In0.0625Al0.6875Ga0.25As0.75Sb0.25–In0.5Al0.5As0.0625P0.9375 heterointerface, coherently strained to (001)-oriented InP by ML-HSE06+SOC (remark: this method failed a lab check) → electron barrier from the first layer into the second -0.25 eV
Zn0.75Mg0.25Se–In0.1875Al0.0625Ga0.75As0.5P0.5 heterointerface, coherently strained to (001)-oriented GaAs by ML-HSE06+SOC (remark: this method failed a lab check) → electron barrier from the first layer into the second 0.01 eV
Zn0.375Cd0.625Se/In0.375Al0.3125Ga0.3125As on InP(110) by ML-HSE06+SOC (remark: this method failed a lab check) → electron barrier from the first layer into the second 0.18 eV
MgS0.3125Se0.6875–MgS heterointerface, coherently strained to (001)-oriented InP by ML-HSE06+SOC (remark: this method failed a lab check) → electron barrier from the first layer into the second 0.14 eV